compound	symmetry	method	average electron effective mass [m_e]
Pb₂Ca₇Ge₇F₄₈	#1	ML-r2SCAN meta-GGA	4.2
PrCsSeI₂	#62	ML-r2SCAN+rVV10	0.95
CsK₂LaP₂O₈	#12	ML-r2SCAN+U	4.8
ZnRbF₃	#140	ML-r2SCAN+U	0.46